A machine-learned model estimated all of the following values to approximate the stated functional; they are not calculations or measurements. Some random noise has been added.

The ML-predicted HSE06 prediction for the capture energy (drop in energy on adding one neutral interstitial to the neutral cluster) of the nitrogen interstitial added to a single Te3V defect in Ge is 1.30 eV.
At the ML-predicted HSE06 level, the binding energy (positive if they attract) (between neutral defects) for a complex of a zirconium interstitial defect and a bismuth atom occupying a silicon lattice site in zinc-blende Si₀.₅Ge₀.₅ (chemically ordered alloy) is 0.0 eV.
The table lists the ML-predicted HSE06 binding energy (positive if they attract) (between neutral defects) for a substitutional Be dopant neighboring a Fe interstitial (Be(Ge)–Fe(i)) in α-germanium as 1.7 eV.
In this work, the total binding energy for the Se3SbV complex in α-Ge (remark: all defects neutral) at the ML-predicted HSE06 level is 8.14 eV.
Entry for the H_i defect attached to a dopant-vacancy complex of composition N4V in α-germanium (remark: all defects neutral): ML-predicted HSE06 stepwise interstitial binding energy = about 2.22 eV.
Going by ML-predicted HSE06, the total neutral-cluster binding energy for the S3SiV complex in Ge (germanium) should be about 6.56 eV.
The ML-predicted HSE06 binding energy (positive if they attract) (between neutral defects) for a nearest-neighbor Li_Si–C_Si pair in diamond cubic silicon (Fd-3m) is 1.1 eV.
This section concerns the Mo-Ag pair (Mo_{Si}–Ag_{i}) in diamond cubic Si (Fd-3m, cubic), whose Eb for neutral pair from neutral constituents (positive if bound) in ML-predicted HSE06 is 3.3 eV.
The value we adopt for the ML-predicted HSE06 total neutral-cluster binding energy of a vacancy with two Sn and one Mg on neighbouring lattice sites in germanium (Ge) is 2.6 eV.
The ML-predicted HSE06 data give the binding energy Eb for neutral defects (positive = bound) for Mg_Ge-La_Ge in zinc-blende GeSi (an ordered alloy) as about 1.4 eV.
The binding energy (positive if they attract) (between neutral defects) that ML-predicted HSE06 assigns to the complex formed by W at an interstitial site and substitutional Te in diamond cubic Si is 0.37 eV.
The predicted capture energy (drop in energy on adding one neutral interstitial to the neutral cluster) for the defect in diamond cubic Si (Fd-3m) made by adding the niobium interstitial to the PV cluster, using ML-predicted HSE06, is 3.14 eV.
Going by ML-predicted HSE06, the association energy (energy cost of separating the pair) for neutral pair from neutral constituents for gold substituting for germanium next to vanadium substituting for silicon in zincblende SiGe (F-43m, #216, an ordered alloy) should be 1.09 eV.
[ML-predicted HSE06] The pairing energy (neutral pair from neutral constituents, energy cost of separating the pair) for sodium in an interstitial position next to ruthenium in an interstitial position in germanium is about 1.5 eV.
